## a-Si₀.₄₁Al₀.₃₆La₀.₂₃OxNy (N/(N+O) = 0.39)
ML-r²SCAN with HSE06's shift results
remark: a learned potential made the glass; this method failed a lab check
estimated Tauc optical gap: 4.63 eV

## Ag₃Pt/a-Al₂O₃
ML-r2SCAN results
remark: a learned potential made the glass; this method failed a lab check
EWF: 4.34 eV